## amorphous Si53Sc24Al23 oxide
ML-DFT (r2SCAN) results
remark: a learned potential made the glass
energy of formation: -3.1 eV/atom

## amorphous Y49Al46Ti5 oxide
ML-DFT (r2SCAN) results
remark: a learned potential made the glass
energy of formation: -3.4 eV/atom

## a-(SiO2)0.581(SrO)0.344(Sc2O3)0.075
ML-DFT (r2SCAN) results
remark: a learned potential made the glass
energy of formation: -3.2 eV/atom

## a-(SiO2)0.693(Ga2O3)0.307
ML-DFT (r2SCAN) results
remark: a learned potential made the glass
energy of formation: -2.6 eV/atom